These calculated values have been blurred a little, so none is exact

| compound | symmetry | system | functional | remark | result |
|---|---|---|---|---|---|
| GaN | - | N–In defect pair (N_i–In_Ga) | approximate HSE06 | - | (+2/+1) double donor level above the valence band 0.56 eV |
| beta-Si3N4 | P63/m | C on N's site next to Ge on Si's site | approximate HSE06 | - | (0/−1) acceptor level above the valence band 2.14 eV |
| α-quartz SiO2 | P3_221 | S–C defect pair (S_O–C_O) | approximate HSE06 | C_O–S_O(-1) has rearranged away from the named sites; C_O–S_O(-2) has rearranged away from the named sites | (−1/−2) double acceptor level above the valence band 4.86 eV |
| wurtzite AlN | P63mc | Hf on Al's site next to Ti on Al's site | approximate HSE06 | - | (+1/0) donor level above the valence band 3.8 eV |
| diamond cubic Si | Fd-3m | In on Si's site next to Se on Si's site | approximate HSE06 | at or just beyond a band edge in HSE06 | (0/−1) acceptor level above the valence band 0.87 eV |
| bixbyite In2O3 | Ia-3 | interstitial O next to interstitial O | approximate HSE06 | - | (+1/0) donor level above the valence band 1 eV |
| 4H-SiC | P63mc | P on C's site next to a vacancy of C | approximate HSE06 | - | (+3/+2) triple donor level above the valence band 0.81 eV |
| InGaZnO4 | P2/m | N–Mg defect pair (N_O–Mg_Zn), modeled as an ordered alloy | approximate HSE06 | Mg_Zn–N_O(+5) has rearranged away from the named sites; Mg_Zn–N_O(+5) may not be converged; Mg_Zn–N_O(+4) has rearranged away from the named sites; Mg_Zn–N_O(+4) may not be converged | (+5/+4) transition level above the valence band 0.39 eV |
| hexagonal La2O3 | P-3m1 | Hf on La's site next to Hf on La's site | approximate HSE06 | - | (0/−2) transition level above the valence band 4.64 eV |
| cubic Y2O3 | Ia-3 | H–H defect pair (H_i–H_i) | approximate HSE06 | - | (0/−2) transition level above the valence band 3.95 eV |
| cassiterite (SnO2) | - | vacancy–F defect pair (V_O–F_O) | approximate HSE06 | - | (+3/+1) transition level above the valence band 2.13 eV |
| HfSiO4 | I4_1/amd | N–La defect pair (N_O–La_Hf) | approximate HSE06 | La_Hf–N_O(+1) has rearranged away from the named sites; the host may rearrange around La_Hf–N_O(+1); the host may rearrange around La_Hf–N_O(+3) | (+3/+1) transition level above the valence band 1.4 eV |